Estimates, from a fitted model

For each compound: ML-estimated band-gap energy [eV]; ML-estimated Hill shear modulus [GPa]; ML-estimated formation enthalpy [eV atom⁻¹]; ML-estimated thermal conductivity k [W m⁻¹ K⁻¹]; ML-estimated modulus of compression [gigapascals]
CsK2TiS4 (Fddd, no. 70) = 2.7 8 -1.49 1.0 18.4
In$_2$Ag$_2$SiO$_6$ = 2.8 39 -1.72 2.8 128
NiCl$_{1.9}$F$_{0.1}$ = 3.5 15 -1.09 3.3 27.6
Al0.9In0.1N (P63mc) = 4.9 120 -1.47 19 193
Mo$_{0.89}$W$_{0.11}$S$_2$ = 1.9 40 -0.98 72 54
In$_{0.9}$Ga$_{0.1}$AgSe$_2$ = 1.3 14 -0.47 0.76 45.3
VDyS$_2$O$_8$ = 2.7 35 -2.26 2.3 53
SnHgK$_2$S$_4$ (I-42m) = 2.7 12 -0.89 0.8 22.3
W$_{0.3}$Te$_{3.7}$O$_9$ = 3.4 25 -1.20 1.8 50
Li$_{0.8}$GaAg$_{0.2}$Te$_2$ = 1.5 15 -0.64 1.7 31.4
CrFe$_{0.85}$Co$_{0.15}$TeO$_6$ = 2.0 100 -1.67 10 195
HfSr$_2$Se$_2$S$_2$ = 1.6 30 -2.08 1.2 62
W$_5$La$_2$BaO$_{14}$ = 1.0 72 -2.64 3.0 150
Sr$_2$Ca$_{0.94}$Eu$_{0.06}$WO$_6$ = 3.4 62 -3.04 2.6 127
Zn$_{0.8}$Mn$_{0.2}$O = 3.1 40 -1.85 11 133
H6PdI6O20 = 2.0 14 -0.53 1.4 28.1